Machine-learning estimates, not calculations

Crystal & Symmetry & System & Method & Remark & Result \\
\hline
orthorhombic Si2N2O & - & complex of B replacing a Si atom and a Te atom occupying an O site & estimated HSE06 & - & binding energy of the +3 complex 3.29 eV \\
alpha-SnO & P4/nmm & Te on O's site next to Zn on Sn's site & surrogate HSE06 & shallow levels aren't counted & location of ε(-1/-2) above the valence band edge 0.59 eV \\